Estimates, from a fitted model

For each compound: ML-estimated band gap E_g [electron-volts]; ML-estimated thermal conductivity [W/(m K)]; ML-estimated atomic volume [Å³ per atom]; ML-estimated modulus of compression [gigapascals]
monoclinic CrSr2O5 [C2/m] is 1.8 2.2 15.3 59
K0.5Cs1.5ZrO3 is 4.8 1.0 21 51
ZnGa6Cl10 [P3121] is 4.3 1.1 27 16
WSnCu6S8 is 1.5 2.2 19.7 61
La4TiS4O4 [C2/m] is 1.3 1.5 19.6 90
tetragonal Ta2SrNa2O7 [I4/mmm] is 3.8 2.0 13.1 110
Cu3NbS3.32Se0.68 is 2.4 2.9 21 45
Al0.09Ga1.91O3 is 5.1 8 10.4 190
K0.822Na0.4Ga5.187Se7.591 is 2.4 1.3 26 29
MoI2O8 is 3.2 1.3 14.9 33
ZnIn3AgTe6 is 1.0 1.2 32 33
InGaSe1.8S1.2 is 2.3 1.2 25 36
LiScAl4O8 is 6.7 4.8 10.1 150
Bi3Sn2InS8 is 1.0 0.76 25 42
AlRb3V2O8 is 3.6 1.7 16.5 43
cubic Gd0.4Yb0.6N [Fm-3m] is 1.7 6.4 14.4 170
LiCl0.2I0.8 is 6.1 0.9 25 21
Ca4I6O is 5.2 0.79 34 20
Sb0.2Bi0.8SI is 1.6 0.65 30 23
KRbSe0.3S0.7 is 2.7 1.2 35 19
K3InP2 is 1.4 1.5 32 22
Ge3Ho2I12Tb6 is 0.74 0.64 36 24
monoclinic BS0.94O0.06Br [P21/c] is 3.6 3.1 25 10
Ca2Bi2Cd is 0.28 3.3 30 38